Surrogate-model predictions

Formula & Functional & Remark & Result \\
\hline
Cmcm HfSi2(010) on Pm-3m PdCu3(111) & surrogate r2SCAN+rVV10 & - & separation work 3.42 J/m2 \\
P63/mmc Zr(10-11) on I-4 ZnIn2Se4(001) & surrogate r2SCAN+rVV10 & this method failed a lab check: work of separation & separation work 3 J/m2 \\
Ti3InN(100) [Pm-3m]/Li(100) [Im-3m] junction & surrogate r2SCAN+rVV10 & - & separation work 1.57 J/m2 \\
Ir(001) on CaF2(110) (fluorite structure) & surrogate r2SCAN+rVV10 & this method failed a lab check: a work of adhesion's change between two substrates & ideal work of separation (W_sep) 0.65 J/m2 \\
TbMg(100) [Pm-3m]/HfSiS(001) [P4/nmm] junction & surrogate r2SCAN+rVV10 & - & separation work 1.89 J/m2 \\
TiAl(101) [P4/mmm]/Al2O3(11-23) [R-3c] junction & surrogate r2SCAN+rVV10 & this method failed a lab check: work of separation & separation work 2.08 J/m2 \\
Ac(111) [Fm-3m]/NbRh3(100) [Pm-3m] junction & surrogate r2SCAN+rVV10 & - & separation work 3.63 J/m2 \\
CoSn(20-21) [P6/mmm]/CoSi2(110) [Fm-3m] junction & surrogate r2SCAN+rVV10 & - & separation work 2.76 J/m2 \\
Mo3Al2C(100) [P4132]/BeSiN2(010) [Pna21] junction & surrogate r2SCAN+rVV10 & this method failed a lab check: work of separation & separation work 2.82 J/m2 \\
Pd2Si(10-10) [P-62m]/ZnGeAs2(110) [I-42d] junction & surrogate r2SCAN+rVV10 & this method failed a lab check: work of separation & separation work 1.8 J/m2 \\
AcOBr(001) [P4/nmm]/Ge(110) [Fd-3m] junction & surrogate r2SCAN+rVV10 & - & separation work 0.23 J/m2 \\
Hf(0001) [P63/mmc]/CdP2(100) [Pna21] junction & surrogate r2SCAN+rVV10 & this method failed a lab check: work of separation & separation work 2.19 J/m2 \\